Calculated results with some random noise added

Q: What does approximate HSE06 give for In on Ga's site next to Zn on Ga's site in wurtzite GaN?
A: The binding energy (positive if they attract) (In_Ga(0) + Zn_Ga(-1) → In_Ga–Zn_Ga(-1)) is -0.17 eV.

Q: What does approximate HSE06 give for Al on Si's site next to N on O's site in Si2N2O in Cmc21?
A: The reaction energy gain for Al_Si(-1) + N_O(-1) → Al_Si–N_O(-2) is -1.95 eV.

Q: What does approximate HSE06 give for a single C atom replacing As with a single N atom replacing As as its nearest neighbour in zinc-blende GaAs?
A: The neutral complex dissociation energy is -0.11 eV.

Task: estimate the approximate HSE06 result for silicon substituting for hafnium beside calcium replacing a hafnium atom in monoclinic HfO2 in P21/c (remark: the host may rearrange around Ca_Hf–Si_Hf(+1); a lower state of Ca_Hf–Si_Hf(+1) may be missing; the host may rearrange around Ca_Hf–Si_Hf(0)).
Answer: position of the +1/0 level above the VBM 0.22 eV

Task: estimate the approximate HSE06 result for the 1NN complex of the In monovacancy with Zn occupying one In site in zinc-blende InP (remark: Zn_In–v_In can rearrange into a lower defect; v_In can rearrange into a lower defect).
Answer: complex binding energy with E_F at the conduction band's bottom -0.89 eV

Q: What does approximate HSE06 give for a F_O substitution paired with a Mg_Al substitution in theta-Al2O3 in C2/m?
A: The binding energy (positive if they attract) (Fermi level at mid-gap) is 0.94 eV.

Q: What does approximate HSE06 give for Li at a site normally held by Zn in the first coordination shell of N occupying one O site in wurtzite ZnO (remark: the host may rearrange around Li_Zn–N_O(+4); the host may rearrange around Li_Zn–N_O(+2))?
A: The distance of the +4/+2 level below the conduction band is 2.19 eV.

Task: estimate the approximate HSE06 result for Si substituting for Hf directly beside the V_O defect in HfZrO4 in Pc (an ordered alloy).
Answer: energy gain upon Si_Hf(0) + v_O(+2) → Si_Hf–v_O(+2) 1.05 eV

Task: estimate the approximate HSE06 result for N in place of one B atom beside N replacing a B atom in h-BN in P63/mmc.
Answer: binding energy (attraction positive) for N_B(0) + N_B(0) → N_B–N_B(0) -0.4 eV

Task: estimate the approximate HSE06 result for C on O's site in α-quartz SiO2 in P3221.
Answer: transition level above valence band (-1/-2) 6.08 eV

Task: estimate the approximate r2SCAN result for the interstitial Co atom in charge state +1 in YOF (rhombohedral, unpaired electrons: 2) (remark: In r2SCAN the search met a form with two or more host atoms on other elements' sites, 1.6 eV under the path's top).
Answer: diffusion barrier (within the (0 0 1) plane) 1.4 eV

Task: estimate the approximate HSE06 result for Pt on Si's site next to Te on Si's site in silicon.
Answer: association energy for Pt_Si(0) + Te_Si(+1) → Pt_Si–Te_Si(+1) 1.29 eV

Q: What does approximate HSE06 give for a single Al atom replacing Ge and Al occupying one Ge site side by side in rutile GeO2?
A: The energy of the -1/-2 transition above the valence band top is 0.93 eV.

Q: What does approximate HSE06 give for the Cl_O-Li_Ga pair in beta-Ga2O3 in C2/m?
A: The binding energy associated with Cl_O(+1) + Li_Ga(-1) → Cl_O–Li_Ga(0) is 1.72 eV.

Task: estimate the approximate r2SCAN result for substitutional Ge on the Al sublattice diffusing with a Al vacancy, q = -2 in AlAs in F-43m (zinc-blende).
Answer: hopping barrier for long-range diffusion (in all three dimensions) 2.33 eV

Task: estimate the approximate HSE06 result for Cd on Al's site in wurtzite AlN.
Answer: 0/-1 transition level relative to the CBM (downward) 4.69 eV

Q: What does approximate HSE06 give for the N_O-Sr_Zr pair in monoclinic ZrO2 (remark: N_O–Sr_Zr(0) has rearranged away from the named sites; the host may rearrange around N_O–Sr_Zr(0); the host may rearrange around Sr_Zr(0))?
A: The binding energy of the neutral pair is 2.78 eV.

Q: What does approximate r2SCAN give for the +1 state of interstitially diffusing Li in BAs (zinc-blende)?
A: The migration barrier (in all three dimensions) is 1.17 eV.

Task: estimate the approximate HSE06 result for the V_C defect as a nearest neighbour of P occupying one Si site in 3C-SiC.
Answer: binding energy (positive if they attract) (between neutral defects) 1.02 eV

Task: estimate the approximate r2SCAN result for O_S bound to a nearest-neighbour S vacancy [0] in MoS2 in P63/mmc (bulk 2H) (remark: At the highest saddle the closed shell isn't the lowest electronic state; If the spin changes on the way, to 2 unpaired electrons, the barrier in r2SCAN could be as low as 2.74 eV; If the spin changes on the way, to 2 unpaired electrons, the barrier in HSE06 could be as low as 2.54 eV).
Answer: activation energy for migration (within the (0 0 1) plane) 2.85 eV

Task: estimate the approximate r2SCAN result for the +1 state of interstitial Cl in CaF2 (fluorite-type).
Answer: energy barrier for diffusion (excluding formation) (in all three dimensions) 1.32 eV

Task: estimate the approximate HSE06 result for the C-on-Ge substitution as a nearest neighbour of one H atom in an interstitial position in germanium.
Answer: binding energy (positive if they attract) (C_Ge(0) + H_i(-1) → C_Ge–H_i(-1)) 1.38 eV

Q: What does approximate HSE06 give for the Cd monovacancy directly beside substitutional P on the Te site in zinc-blende CdTe (remark: the host may rearrange around P_Te–v_Cd(+1); the host may rearrange around P_Te–v_Cd(-1); P_Te–v_Cd can rearrange into a lower defect)?
A: The +1/-1 ionization level above the VBM is 0.82 eV.

Q: What does approximate HSE06 give for the C_N-H_i pair in β-Si3N4 in P63/m?
A: The equilibrium binding energy at the valence band's top is -1.02 eV.